# Estimates from a network trained on simulations for possibly hypothetical materials (not first-principles results)

We ran ML-r2SCAN meta-GGA on a potassium contact on Cd₂SeTe(110) and found that its interfacial energy σ is -2.0 J/m^2. We ran ML-r2SCAN meta-GGA on Pr₂TaO₄(AsO₄) (I4̄m2, tetragonal) and found that its heat of formation is -3.0 eV/atom. When the (010) face of Ba₂VCo₄Au₂O₁₃ (P1̄, triclinic) (from the bulk band edges) is calculated with ML-r2SCAN meta-GGA, the E_vac − E_VBM is 4.6 eV. We ran ML-HSE06 hybrid DFT on Fr₂Pr₂Au₂O₅ (P4̄2m, tetragonal) (remark: 4f levels left out) and found that its estimated bandgap is 3.4 eV. We ran ML-r2SCAN meta-GGA on a neutral S vacancy in Li6Ca2SnS6 (R-3) (S-rich) and found that its formation enthalpy is 4.4 eV. When Pt and Zn on each other's sites in La3Pt4Zn4 (Immm) (charge: 0) is calculated with ML-r2SCAN meta-GGA, the energy required to interchange two atoms on nearby lattice sites is 0.7 eV. We ran ML-r2SCAN+rVV10 with HSE06 band edges on P6/mmm TaB2(10-11) on Pna21 LiB3O5(210) (remark: this method failed a lab check) and found that its n-type barrier height is 3.2 eV. When the barium tungstate (001) (I4₁/a)/strontium orthovanadate (011̄2) (R3̄m) heterojunction is calculated with ML-r2SCAN+rVV10 with HSE06 band edges, the VBO (BaWO₄ − Sr₃V₂O₈) is -0.5 eV.